Approximate values from a learned model for known or invented materials:

[ML-r2SCAN] Mo₃Ga₂ (space group P4/mbm, tetragonal), Ga_Mo + Mo_Ga antisite pair, charge: 0: energy to exchange two nearby atoms = 2.20 eV
[ML-r2SCAN] ScCrGe (space group Pnma, orthorhombic), Cr_Ge + Ge_Cr antisite pair, charge: 0: energy to exchange two nearby atoms = 2.45 eV
[ML-r2SCAN] V2Fe21B6 (space group Fm-3m), B and V on each other's sites, charge: 0: energy to exchange two nearby atoms = 1.63 eV
[ML-r2SCAN] K₄CaF₆ (space group R-3c, rhombohedral), Ca_K + K_Ca antisite pair, charge: 0: energy to exchange two nearby atoms = 0.82 eV
[ML-r2SCAN] ordered Hf₀.₈₇₅Ti₀.₁₂₅O₂ (space group P-1, triclinic), Hf_Ti + Ti_Hf antisite pair, charge: 0: energy to exchange two nearby atoms = -0.08 eV
[ML-r2SCAN] ScNi₄Cu (space group F-43m, cubic), Sc_Ni + Ni_Sc antisite pair, charge: 0: energy to exchange two nearby atoms = 1.92 eV
[ML-r2SCAN] Co₂CuAl (space group Fm-3m, cubic), Co_Cu + Cu_Co antisite pair, charge: 0: energy to exchange two nearby atoms = -0.05 eV
[ML-r²SCAN+U] MnPdPt₂O₆ (space group P-1, triclinic), Pt_Mn + Mn_Pt antisite pair, charge: 0: energy to exchange two nearby atoms = 0.35 eV
[ML-r2SCAN] SbBSeS₃ (space group P2₁/c, monoclinic), Se_S + S_Se antisite pair, charge: 0: energy to exchange two nearby atoms = 0.17 eV
[ML-r2SCAN] YRh (space group P4/mmm, tetragonal), Y_Rh + Rh_Y antisite pair, charge: 0: energy to exchange two nearby atoms = 4.09 eV
[ML-r2SCAN] Zr₅BeSb₃ (space group P6₃/mcm, hexagonal), Be_Sb + Sb_Be antisite pair, charge: 0: energy to exchange two nearby atoms = 2.01 eV
[ML-r²SCAN+rVV10] Pt3P2S8 (space group P-3m1), P and S on each other's sites, charge: 0: energy to exchange two nearby atoms = 3.01 eV